Machine-learning estimates, not calculations

When Pnma Ni3B(010) on Pm-3m LaB6(111) is calculated with surrogate r2SCAN+rVV10, the separation work is 3.5 J m⁻².
We ran surrogate r2SCAN+rVV10 on P6$_3$/mmc Dy(0001) grown on Pm-3m Cu$_3$Au(111) and found that its separation work is 3.1 J m⁻².
We ran surrogate r2SCAN+rVV10 on Fd-3m HfW$_2$(100) grown on P-31m SrSb$_2$O$_6$(10-12) (remark: this method failed a lab check: work of separation) and found that its separation work is 4 J m⁻².
We ran surrogate r2SCAN+rVV10 on P-62m CaAgP(0001) grown on Fm-3m Rb$_2$TeCl$_6$(111) and found that its separation work is 0.8 J m⁻².
We ran surrogate r2SCAN+rVV10 on P63/mmc NbSe2(0001) on P63/mmc Ta3AlC2(0001) and found that its separation work is 2.4 J m⁻².
When R-3m Sb(01-15) grown on Cmc2$_1$ MoP$_2$(021) is calculated with surrogate r2SCAN+rVV10, the separation work is 1.5 J m⁻².
We ran surrogate r2SCAN+rVV10 on Pbcn Mo$_2$C(010) grown on Fm-3m Pd(100) and found that its separation work is 4.4 J m⁻².
When Pm-3m Sc$_3$InN(110) grown on Pbca ZnAs(010) is calculated with surrogate r2SCAN+rVV10 (remark: this method failed a lab check: work of separation), the separation work is 2.2 J m⁻².